Task: estimate the ML-r2SCAN result for LiRaYO₃ (Cmcm).
Answer: hole mass 2.22 m_e

Task: estimate the ML-r2SCAN result for La and Cu on each other's sites in LaCu2Ge3 (I4/mmm) (charge: 0).
Answer: energy to exchange two nearby atoms 4.23 eV

Q: What does an ML model of a learned potential give for non-crystalline Se₀.₅₃As₀.₃₁Sb₀.₁₆?
A: The density is 4.61 g/cm³.

Q: What does ML-r2SCAN with hybrid band edges give for the a-Al₀.₇Si₀.₃O₀.₃₇N₀.₈₆/1L-WSe₂ interface (remark: a learned potential made the glass; this method failed a lab check)?
A: The electron barrier is 1.13 eV.

Task: estimate the ML-r2SCAN+rVV10 result for BaSrSnSe₄ (P1̄) (T/K = 300).
Answer: isotopically pure lattice thermal conductivity 0.57 W/(m K)

Q: What does ML-r2SCAN+rVV10 with HSE06 band edges give for monolayer InSe on Pt(110) (remark: this method failed a lab check)?
A: The electron barrier is 0.59 eV.

Q: What does ML-r2SCAN+rVV10 with HSE06 band edges give for TiN(001)/BiOCl(001)?
A: The electron barrier is -0.43 eV.

Q: What does ML-r2SCAN give for amorphous Fe40B47Ni13 (remark: a learned potential made the glass; the modulus is about 15% above a fully relaxed glass's)?
A: The Young's modulus is 221 GPa.